Compound  Theory  Remark  n-type Schottky barrier height [eV]
Nb₃Os on top of β-Ga₂O₃ (100)  ML-r²SCAN with HSE06 band edges  this method failed a lab check  0.25
Ni₃Ge on top of H-terminated diamond (110)  ML-r²SCAN with HSE06 band edges  this method failed a lab check  4.91
ScZn on GaP(001)  ML-r²SCAN with HSE06 band edges  this method failed a lab check  0.85
TiTe on top of 6H-SiC (0001)  ML-r²SCAN with HSE06 band edges  this method failed a lab check  0.52
TiNi₃ on top of GaN (101̄0)  ML-r²SCAN with HSE06 band edges  this method failed a lab check  0.94
TaNi₃ on top of GaP (001)  ML-r²SCAN with HSE06 band edges  this method failed a lab check  1.20
LaPt₂ on top of diamond (110)  ML-r²SCAN with HSE06 band edges  this method failed a lab check  4.01
NbPtSi on top of GaN (101̄0)  ML-r²SCAN with HSE06 band edges  this method failed a lab check  0.89
RhO2 on AlN(0001)  ML-r²SCAN with HSE06 band edges  this method failed a lab check  3.75
V₃Rh on top of ZnO (0001̄)  ML-r²SCAN with HSE06 band edges  this method failed a lab check  0.20
VAu2 on CdZnTe2(110)  ML-r²SCAN with HSE06 band edges  this method failed a lab check  0.67
YB₂ on top of AlN (101̄0)  ML-r²SCAN with HSE06 band edges  this method failed a lab check  2.62
Hf₃Rh₅ on top of InP (001)  ML-r²SCAN with HSE06 band edges  this method failed a lab check  0.36
La₃Se₄ on top of Si (001), with segregated Cl  ML-r²SCAN with HSE06 band edges  this method failed a lab check  0.30
VRh on top of c-BN (110)  ML-r²SCAN with HSE06 band edges  this method failed a lab check  3.11
Ti₃Ga on top of 3C-SiC (110)  ML-r²SCAN with HSE06 band edges  this method failed a lab check  0.28
ScCo on AlP(001)  ML-r²SCAN with HSE06 band edges  this method failed a lab check  0.33
TiRu on top of Ga₂AsSb (110)  ML-r²SCAN with HSE06 band edges  this method failed a lab check  0.04
Ir₂Si on top of Ga₂AsSb (110)  ML-r²SCAN with HSE06 band edges  this method failed a lab check  0.11
Ti₂Pd₃ on top of GaN (0001)  ML-r²SCAN with HSE06 band edges  this method failed a lab check  0.58
WN on top of AlGaSb₂ (110)  ML-r²SCAN with HSE06 band edges  this method failed a lab check  0.34
ScNiGa₂ on top of GaAs (001)  ML-r²SCAN with HSE06 band edges  this method failed a lab check  0.39
RuSb on top of ZnTe (001)  ML-r²SCAN with HSE06 band edges  this method failed a lab check  1.49
ScAg on top of diamond (111)  ML-r²SCAN with HSE06 band edges  this method failed a lab check  4.12
La₃Sn₇ on top of 6H-SiC (0001̄)  ML-r²SCAN with HSE06 band edges  this method failed a lab check  2.22
AuZn on top of GaSb (110)  ML-r²SCAN with HSE06 band edges  this method failed a lab check  0.47
Zr₅Si₃ on top of α-Ga₂O₃ (0001)  ML-r²SCAN with HSE06 band edges  this method failed a lab check  0.05
Ta2Ni on Cd2SeTe(110)  ML-r²SCAN with HSE06 band edges  this method failed a lab check  -0.29
YSe on top of InP (110)  ML-r²SCAN with HSE06 band edges  this method failed a lab check  0.30
BaGe₆ on top of Ga₂AsSb (110)  ML-r²SCAN with HSE06 band edges  this method failed a lab check  0.18
TaB on AlP(110)  ML-r²SCAN with HSE06 band edges  this method failed a lab check  0.64
ScGe on Si(001), with segregated Li  ML-r²SCAN with HSE06 band edges  this method failed a lab check  0.19